Surrogate-model predictions

surrogate HSE06 run on ferroelectric orthorhombic HfO2, Nb_Hf-V_O pair finished: pairing energy for Nb_Hf^+1 + V_O^+2 -> (Nb_Hf-V_O)^+3 (positive if bound) = 0.01 eV
estimated HSE06 run on diamond cubic Si [Fd-3m], interstitial Fe next to interstitial Na (remark: shallow levels aren't counted) finished: (+2/+1) charge transition level above the VBM = 0.33 eV
ML-HSE06 run on CaF2 [Fm-3m], B_Ca-Sc_Ca pair (remark: shallow levels aren't counted) finished: (-2/-3) charge transition level above the VBM = 9.35 eV
ML-HSE06 run on 2H-AlN, Cl_N-Li_Al pair (remark: shallow levels aren't counted) finished: (+2/+1) charge transition level below the CBM = 5.32 eV
ML-predicted HSE06 run on ceria (CeO2), C_O-Ga_Ce pair finished: pairing energy for EF at midgap (positive if bound) = 2.48 eV
ML-predicted r²SCAN run on BAs [F-43m], C migration by the vacancy mechanism, zinc-blende, on B's site, paired with a vacancy of B, charge -1 finished: migration barrier = 3.34 eV
surrogate HSE06 run on low quartz (SiO2), As_O-Ca_Si pair (remark: shallow levels aren't counted) finished: (+1/0) charge transition level above the VBM = 3.31 eV
ML-predicted HSE06 run on ZnGaInO4 [P2/m], Be_Ga-W_In pair, modeled as an ordered alloy finished: pairing energy for Be_Ga^-1 + W_In^+1 -> (Be_Ga-W_In)^0 (positive if bound) = 0.34 eV
ML-HSE06 run on diamond-cubic Ge [Fd-3m], Mo diffusing interstitially, q=+2 finished: migration barrier = 1.29 eV
ML-predicted HSE06 run on wurtzite ZnO [P63mc], P_Zn-H_i pair finished: pairing energy for EF at the CBM (positive if bound) = 0.23 eV
ML-predicted r²SCAN run on zinc-blende BN [F-43m], B-vacancy-assisted migration of B-site La, q=-3 finished: migration barrier = 3.98 eV
ML-r²SCAN run on anatase TiO2 [I41/amd], Cr diffusing interstitially, q=+1 finished: migration barrier = 0.95 eV
ML-estimated HSE06 run on alpha-Al2O3, Fe_Al-V_O pair finished: pairing energy for Fe_Al^0 + V_O^0 -> (Fe_Al-V_O)^0 (positive if bound) = 1.69 eV
ML-HSE06 run on zinc-blende GaAs [F-43m], Hf_Ga-V_As pair (remark: shallow levels aren't counted) finished: (0/-1) charge transition level above the VBM = 1.09 eV
ML-predicted HSE06 run on bixbyite Y2O3, Si_Y-Sr_Y pair finished: pairing energy for Si_Y^-1 + Sr_Y^-1 -> (Si_Y-Sr_Y)^-2 (positive if bound) = 0.01 eV
ML-HSE06 run on bixbyite In2O3, C_O-V_In pair (remark: shallow levels aren't counted) finished: (+5/+3) charge transition level above the VBM = 1.32 eV
surrogate HSE06 run on 4H-SiC [P63mc], Sc at the Si position next to vanadium at the C position finished: pairing energy for Sc_Si^0 + vanadium_C^+2 -> (Sc_Si-vanadium_C)^+2 (positive if bound) = 1.53 eV
surrogate HSE06 run on rhombohedral AlLaO3, C_O-Ti_Al pair (remark: shallow levels aren't counted) finished: (0/-1) charge transition level above the VBM = 3.09 eV
ML-predicted HSE06 run on monoclinic ZrO2 [P21/c], Cu on Zr's site next to Sr on Zr's site (remark: shallow levels aren't counted) finished: (-3/-4) charge transition level above the VBM = 2.64 eV
ML-HSE06 run on beta-Si3N4 [P63/m], Al_Si-Zr_Si pair finished: pairing energy for Al_Si^-1 + Zr_Si^-2 -> (Al_Si-Zr_Si)^-3 (positive if bound) = -0.94 eV
estimated HSE06 run on ordered Hf0.5Zr0.5O2 [Pc], B_Zr-V_Hf pair, modeled as an ordered alloy finished: pairing energy for B_Zr^-1 + V_Hf^-4 -> (B_Zr-V_Hf)^-5 (positive if bound) = 0.29 eV
ML-HSE06 run on zinc-blende Si0.5Ge0.5, Sb_Si-F_i pair, modeled as an ordered alloy finished: pairing energy for Sb_Si^+1 + F_i^-1 -> (Sb_Si-F_i)^0 (positive if bound) = 0.41 eV
ML-HSE06 run on tetragonal TiSrO3 [I4/mcm], Ta_Sr-Te_O pair (remark: shallow levels aren't counted) finished: (+5/+3) charge transition level below the CBM = 1.99 eV
ML-predicted HSE06 run on monoclinic Ga2O3, Te_O-Zn_Ga pair (remark: shallow levels aren't counted) finished: (+3/+1) charge transition level above the VBM = 1.36 eV